triclinic CuPtO3 (P-1)
functional: ML-DFT-r2SCAN
electron density of states mass: 6.8 m_e